1. H3ISr2(0001) slab (P-3m1), from the bulk band edges: ML-HSE06 ionization potential 5.3 eV
2. O8P2SnV(100) slab (P2_1/m), from the bulk band edges: ML-HSE06 ionization potential 6.5 eV